Task: estimate the ML-r2SCAN result for melt-quenched amorphous Ag–B–C (35 at.% Ag, 56 at.% B and 9 at.% C, 2.234 g/cm3) (remark: a learned potential made the glass).
Answer: static dielectric constant 17

Q: What does ML-r2SCAN give for melt-quenched amorphous ZrAlTaOx (Zr:Al:Ta = 49:41:10) (remark: a learned potential made the glass)?
A: The static dielectric constant is 17.